These calculated values have been blurred a little, so none is exact

Within approximate HSE06 hybrid DFT, the ($\mathrm{Ba_{Hf}}$–$\mathrm{Lu_{Hf}}$) defect complex in m-hafnium oxide (remark: the host may rearrange around Ba_Hf–Lu_Hf(-1); the host may rearrange around Ba_Hf(0)) is found to have a pair binding energy (positive if bound) for ($\mathrm{Ba_{Hf}}$–$\mathrm{Lu_{Hf}}$)[-] from $\mathrm{Ba_{Hf}}$[0] + $\mathrm{Lu_{Hf}}$[-] of 0.42 eV.

The ($\mathrm{Ca_{Al}}$–$\mathrm{Si_{Al}}$) defect complex in corundum (alumina) was studied in approximate HSE06 hybrid DFT, where its pair binding energy (positive if bound) for ($\mathrm{Ca_{Al}}$–$\mathrm{Si_{Al}}$)[2+] from $\mathrm{Ca_{Al}}$[+] + $\mathrm{Si_{Al}}$[+] equals -0.06 eV.

Vacancy-mediated Zr diffusion on the In sublattice in cubic InP (indium phosphide) [F$\bar{4}$3m] (zinc-blende, q = -2) was studied in approximate r2SCAN meta-GGA, where its migration barrier for 3D diffusion equals 1.99 eV.

Within approximate r2SCAN meta-GGA, interstitial Cl diffusion in cubic GaP (gallium phosphide) [F$\bar{4}$3m] (zinc-blende, q = +1) is found to have a migration barrier for 3D diffusion of 0.63 eV.

Within approximate HSE06 hybrid DFT, the ($\mathrm{N_{O}}$–$\mathrm{Sr_{Hf}}$) defect complex in monoclinic HfZrO$_{4}$ (HZO) [Pc] (ordered alloy phase) (remark: the host may rearrange around N_O–Sr_Hf(+3)) is found to have an ε(2+/3+) − E$_{v}$ of 0.86 eV.

Interstitial Hf diffusion in cubic C (carbon) [Fd$\bar{3}$m] (diamond-cubic, q = +1, unpaired electrons: 1) was studied in approximate r2SCAN meta-GGA (remark: In r2SCAN a form with the displaced host atom further from the guest, or the host further rearranged, lies up to 1.2 eV below the lowest compact form), where its migration barrier for 3D diffusion equals 2.8 eV.

The ($\mathrm{C_{Si}}$–$\mathrm{Sb_{Si}}$) defect complex in zinc-blende SiGe [F$\bar{4}$3m] (ordered alloy phase) was studied in approximate HSE06 hybrid DFT (remark: C_Si–Sb_Si(+1) can rearrange into a lower defect; C_Si(0) can rearrange into a lower defect), where its pair binding energy (positive if bound) for neutral defects equals -0.51 eV.

Within approximate r2SCAN meta-GGA, Zn migration by the vacancy mechanism in Au [Fm-3m] (fcc, on Au's site, paired with a vacancy of Au) is found to have a migration barrier for 3D diffusion of 0.84 eV.

The ($\mathrm{In_{Zn}}$–$\mathrm{Si_{Zn}}$) defect complex in B4 zinc oxide was studied in approximate HSE06 hybrid DFT, where its pair binding energy (positive if bound) for ($\mathrm{In_{Zn}}$–$\mathrm{Si_{Zn}}$)[3+] from $\mathrm{In_{Zn}}$[+] + $\mathrm{Si_{Zn}}$[2+] equals -1.16 eV.

P on Si's site next to P on Si's site in diamond cubic Si [Fd-3m] was studied in approximate HSE06 hybrid DFT, where its pair binding energy (positive if bound) for neutral defects equals 0.41 eV.

Within approximate r2SCAN meta-GGA, interstitial In diffusion in hexagonal BN (boron nitride) [P6$_{3}$/mmc] (hexagonal, q = +1) is found to have a ΔE$_{m}$ for migration in the (0 0 1) plane of 0.1 eV.

The ($\mathrm{P_{C}}$–$\mathrm{V_{Si}}$) defect complex in 4H-silicon carbide was studied in approximate HSE06 hybrid DFT (remark: P_C–v_Si(-1) can rearrange into a lower defect; P_C–v_Si can rearrange into a lower defect; v_Si can rearrange into a lower defect), where its pair binding energy (positive if bound) for ($\mathrm{P_{C}}$–$\mathrm{V_{Si}}$)[-] from $\mathrm{P_{C}}$[+] + $\mathrm{V_{Si}}$[2-] equals 3.54 eV.

The ($\mathrm{Ga_{Si}}$–$\mathrm{N_{O}}$) defect complex in α-quartz silica [P3$_{2}$21] was studied in approximate HSE06 hybrid DFT, where its pair binding energy (positive if bound) for ($\mathrm{Ga_{Si}}$–$\mathrm{N_{O}}$)[+] from $\mathrm{Ga_{Si}}$[0] + $\mathrm{N_{O}}$[+] equals 2.58 eV.

Within approximate r2SCAN meta-GGA, interstitial Ca diffusion in cubic CdTe (cadmium telluride) [F$\bar{4}$3m] (zinc-blende, q = +2) is found to have a migration barrier for 3D diffusion of 1.55 eV.

Within approximate HSE06 hybrid DFT, the ($\mathrm{C_{N}}$–$\mathrm{P_{Si}}$) defect complex in sinoite (disilicon dinitride oxide) is found to have a pair binding energy (positive if bound) for ($\mathrm{C_{N}}$–$\mathrm{P_{Si}}$)[0] from $\mathrm{C_{N}}$[-] + $\mathrm{P_{Si}}$[+] of 1.68 eV.

F on O's site next to interstitial H in HfSiO4 [I41/amd] was studied in approximate HSE06 hybrid DFT (remark: some electrons of F_O–H_i(-4) may be the host's own; the host may rearrange around F_O(-1)), where its pair binding energy (positive if bound) for ($\mathrm{F_{O}}$–$\mathrm{H_{i}}$)[4-] from $\mathrm{F_{O}}$[-] + $\mathrm{H_{i}}$[-] + 2 e⁻ equals 0.47 eV.